Surrogate-model predictions

* zinc telluride [F-43m], Si–Mg complex (SiZn–MgZn): ML-HSE06 binding energy Eb (positive if bound) for Mg_Zn⁰ + Si_Zn²⁻ -> (Mg_Zn–Si_Zn)²⁻ 0.14 eV
* 3C-SiC [F-43m], Ge on Si's site next to Mg on Si's site: ML-predicted HSE06 binding energy Eb (positive if bound) for neutral defects -0.06 eV
* monoclinic hafnium oxide [P21/c], C–S complex (C_i–S_O): ML-HSE06 binding energy Eb (positive if bound) for S_O⁴⁺ + C_i⁴⁺ -> (S_O–C_i)⁸⁺ -2.36 eV
* bixbyite scandium oxide, H–C complex (H_i–C_O): estimated HSE06 binding energy Eb (positive if bound) for Fermi level at the conduction band minimum -0.39 eV
* zinc-blende GaSb [F-43m], C on Sb's site next to Na on Ga's site: ML-predicted HSE06 binding energy Eb (positive if bound) for neutral defects 0.51 eV
* HZO [Pc], Ga–Be complex (GaHf–BeHf), ordered alloy: estimated HSE06 (remark: shallow levels aren't counted) E(0/+) - E_VBM 0.89 eV
* calcium fluoride [Fm-3m], K–vacancy pair moving on the Ca sublattice, fluorite-type, 3- charge state: ML-r2SCAN migration barrier 2.08 eV
* zinc-blende GaP [F-43m], F on P's site next to interstitial K: ML-HSE06 (remark: shallow levels aren't counted) E(-/+) - E_VBM 1.5 eV
* silicon-I, Cl–Sc complex (Cl_i–Sc_Si): ML-HSE06 binding energy Eb (positive if bound) for Sc_Si⁺ + Cl_i⁺ -> (Sc_Si–Cl_i)²⁺ 1.03 eV
* sapphire (alumina), vanadium interstitial neighboring an As-on-Al substitution: surrogate HSE06 (remark: shallow levels aren't counted) E(2-/-) - E_VBM 6.86 eV
* wurtzite aluminum nitride [P63mc], Na–Zn complex (Na_i–Zn_Al): estimated HSE06 binding energy Eb (positive if bound) for Zn_Al⁻ + Na_i⁺ -> (Zn_Al–Na_i)⁰ 0.87 eV
* β-gallium oxide, Zn–La complex (ZnGa–LaGa): ML-predicted HSE06 binding energy Eb (positive if bound) for La_Ga⁰ + Zn_Ga⁰ -> (La_Ga–Zn_Ga)⁰ 0.33 eV
* germanium dioxide [P42/mnm], Cr_i migration, rutile, 2+ charge state: ML-estimated r2SCAN migration barrier 1.03 eV
* zircon (ZrSiO4), W–F complex (WZr–FO): ML-estimated HSE06 binding energy Eb (positive if bound) for Fermi level in the middle of the gap -0.19 eV
* zinc-blende SiGe [F-43m], Cd on Si's site next to P on Ge's site, an ordered alloy: surrogate HSE06 (remark: shallow levels aren't counted) acceptor ionization energy (-/0) 0.23 eV
* zinc-blende AlAs [F-43m], Be on Al's site next to La on Al's site: ML-predicted HSE06 binding energy Eb (positive if bound) for Fermi level in the middle of the gap 0.22 eV
* antiferrodistortive strontium titanate, Co–B complex (Co_i–B_Sr): ML-estimated HSE06 binding energy Eb (positive if bound) for Fermi level at the host's own trapped hole's level 0.96 eV
* hexagonal lanthanum oxide [P-3m1], Cl–Y complex (Cl_i–Y_La): surrogate HSE06 (remark: shallow levels aren't counted) acceptor ionization energy (-/0) 2.65 eV
* zinc-blende ZnS [F-43m], Mg on Zn's site next to interstitial Fe: ML-estimated HSE06 (remark: shallow levels aren't counted) donor ionization energy (0/+) 1.2 eV
* wurtzite gallium nitride [P63mc], La–La complex (LaGa–LaGa): ML-estimated HSE06 binding energy Eb (positive if bound) for La_Ga⁰ + La_Ga⁺ -> (La_Ga–La_Ga)⁺ 0.09 eV
* beta-silicon nitride, Na–C complex (Na_i–C_N): ML-estimated HSE06 (remark: shallow levels aren't counted) E(+/2+) - E_VBM 0.39 eV
* magnesium oxide [Fm-3m], Na–As complex (NaMg–AsO): surrogate HSE06 (remark: shallow levels aren't counted) acceptor ionization energy (-/0) 2.75 eV
* alpha-quartz silica, O–C complex (O_i–C_O): surrogate HSE06 binding energy Eb (positive if bound) for neutral defects 4.55 eV
* rhombohedral lanthanum aluminate [R-3c], Ti–N complex (TiAl–NO): surrogate HSE06 binding energy Eb (positive if bound) for neutral defects 2.62 eV
* tungsten disulfide [P63/mmc], Ca_i migration, bulk 2H, 2+ charge state: estimated r2SCAN migration barrier 1.35 eV
* molybdenite (molybdenum disulfide) [P63/mmc], Cl–Ba complex (ClS–BaMo): ML-HSE06 (remark: shallow levels aren't counted) E(0/+) - E_VBM 0.14 eV
* cubic boron arsenide, H–Cl complex (H_i–Cl_As): surrogate HSE06 binding energy Eb (positive if bound) for Fermi level in the middle of the gap 1.97 eV
* cubic diamond (carbon), O–Al complex (O_i–Al_C): ML-predicted HSE06 (remark: shallow levels aren't counted) E(0/+) - E_VBM 1.25 eV
* cubic yttrium oxide [Ia-3], Na–Mg complex (Na_i–Mg_Y): estimated HSE06 binding energy Eb (positive if bound) for Mg_Y⁰ + Na_i⁺ -> (Mg_Y–Na_i)⁺ 0.47 eV
* In2O3 [Ia-3], W migration by the interstitial mechanism, bixbyite, charge +3: ML-r2SCAN migration barrier 1.75 eV
* alpha-tin monoxide [P4/nmm], F–Zr complex (F_i–Zr_Sn): ML-estimated HSE06 (remark: shallow levels aren't counted) donor ionization energy (0/+) 0.48 eV
* zinc blende indium phosphide, S–C complex (SP–CIn): surrogate HSE06 (remark: shallow levels aren't counted) E(0/2+) - E_VBM 0.68 eV